Estimates, from a fitted model

# ML-estimated heat of formation [eV atom⁻¹]; ML-estimated bulk modulus [gigapascals]; ML-estimated atomic volume Ω [Å³]; ML-estimated thermal conductivity [W/(m K)]; ML-estimated Vickers hardness [GPa]
cesium selenide CsSe$_{2}$: -0.80 12.3 37.4 0.57 0.84
intermetallic MgPt$_{2}$: -0.60 174 15.86 42.7 5.4
TlAsO$_{3}$: -1.26 33.9 16.70 1.83 1.82
KClO$_{2}$F$_{2}$: -1.07 13.9 16.98 0.86 0.53
CoSF$_{7}$: -1.97 15.8 13.76 1.52 1.72
intermetallic Al$_{4}$Co$_{3}$: -0.48 155 13.01 30.2 11.8
cobalt manganese telluride Co$_{0.8}$Mn$_{0.2}$Te$_{1.77}$ [P$\bar{3}$m1, no. 164]: -0.27 60 22.3 6.7 2.95
rubidium silicide RbSi$_{3}$: -0.08 32.2 25.9 3.90 3.42
Sm$_{3}$SbS$_{7}$: -1.71 61 22.6 0.78 3.07
FeMoK$_{2}$Cs$_{4}$O$_{7}$: -1.87 35.1 21.8 0.78 2.41
TaNaK$_{2}$H$_{14}$O$_{11}$: -1.45 23.2 10.29 1.01 1.08
silver arsenide Ag$_{0.7}$As$_{0.3}$: 0.03 83 18.27 12.4 1.27
Ge$_{2}$SCl$_{2}$: -0.65 17.1 25.4 1.01 0.62
zinc carbide Zn$_{2}$C: 0.15 142 11.80 13.6 8.1
ordered Cd$_{0.6}$Hg$_{0.4}$Cl$_{2}$: -1.12 21.6 26.0 0.81 0.478
intermetallic NiAl$_{4}$ [P6$_{3}$/mmc, no. 194]: -0.32 104 15.26 42.6 5.9
copper fluoride CuF$_{4}$: -1.20 23.3 12.09 3.39 2.20
zirconium hafnium arsenide Zr$_{0.4}$Hf$_{0.6}$As: -1.21 127 19.63 7.4 5.7
Rh$_{2}$Se$_{3}$O$_{12}$: -0.75 59 13.15 6.4 6.5
intermetallic NdMg$_{5}$Rh: -0.31 54 22.2 24.7 2.94
intermetallic Rb$_{2}$Pt: -0.10 20.4 34.7 1.21 0.63
YbSi$_{2}$ (ytterbium disilicide): -0.55 84 18.34 20.5 4.46
intermetallic Ho$_{10}$RuAl$_{3}$: -0.35 58 26.2 0.92 2.92
MgH$_{8}$CrO$_{8}$: -1.38 31.0 9.43 1.77 1.95
MnAu8: -0.07 148 16.77 63 1.74
ZrP$_{0.168}$N$_{0.392}$: -1.45 165 16.20 10.2 11.6
La$_{2}$Se$_{0.1512}$C$_{2.8737}$: -0.46 89 17.89 2.45 6.7
Cs$_{6}$P$_{2}$W$_{3}$O$_{17}$: -2.44 33.4 18.51 1.07 2.87
lithium nickel oxide Li$_{0.1}$Ni$_{0.9}$O: -1.33 180 9.08 12.7 6.8
AlC3O3: -1.30 52 13.20 6.1 6.3
chromium selenide Cr$_{2}$Se$_{9}$: -0.32 21.3 24.0 1.99 1.34
rubidium erbium fluoride RbErF$_{4}$: -3.97 48.1 16.92 2.17 1.59